# Learned estimates of DFT results for materials that may not exist

ML-DFT (r2SCAN) run on TiRhPd2 [P4/mmm] finished: formation enthalpy = -0.61 eV per atom
ML-r²SCAN+rVV10 run on Cs2NdAl3H10C13 [P63mc] finished: formation enthalpy = -0.21 eV per atom
ML-r²SCAN+rVV10 run on Ni3CuCd4Zn4 [P-1] finished: formation enthalpy = -0.07 eV per atom
ML-r²SCAN+rVV10 run on Cu7Ni3P4Ir6Pt4 [Pmm2] finished: formation enthalpy = -0.25 eV per atom
ML-DFT (r2SCAN) run on Ag3MnIn2O6 [P63/mcm] finished: formation enthalpy = -1.28 eV per atom
ML-r²SCAN+rVV10 run on Mg4TeN2 [I-42d] finished: formation enthalpy = -0.79 eV per atom
ML-DFT (r2SCAN) run on Np2CoNi3P4 [P-4m2] finished: formation enthalpy = -0.93 eV per atom
ML-r²SCAN+rVV10 run on C10H9I3O2 [P-1] finished: formation enthalpy = -0.10 eV per atom